| Formula | Theory | Gibbs energy of GB segregation [eV] |
|---|---|---|
| silver containing dissolved gallium at 850 kelvin | ML-r²SCAN | -0.2 |
| copper containing dissolved hydrogen at 800 kelvin | ML-r²SCAN | -0.2 |
| palladium containing dissolved antimony at 600 kelvin | ML-r²SCAN | -0.4 |
| nickel containing dissolved scandium at 650 kelvin | ML-r²SCAN | -0.9 |
| molybdenum containing dissolved rhenium at 550 kelvin | ML-r²SCAN | -0.3 |
| iridium containing dissolved scandium at 450 kelvin | ML-r²SCAN | -0.7 |
| carbon in hexagonal close-packed cobalt at 650 K | ML-r²SCAN | -0.6 |
| Cr in Cu at 400 K | ML-r²SCAN | -0.3 |
| nickel containing dissolved mercury at 500 kelvin | ML-r²SCAN | -0.8 |
| silver containing dissolved technetium at 500 kelvin | ML-r²SCAN | 0.0 |
| silver containing dissolved potassium at 500 kelvin | ML-r²SCAN | -0.9 |
| tungsten containing dissolved carbon at 800 kelvin | ML-r²SCAN | -2.8 |
| Hf in Co at 650 K | ML-r²SCAN | -0.8 |
| titanium containing dissolved lithium at 450 kelvin | ML-r²SCAN | -0.2 |
| Ta in Ti at 750 K | ML-r²SCAN | -0.2 |
| platinum containing dissolved bromine at 450 kelvin | ML-r²SCAN | -1.1 |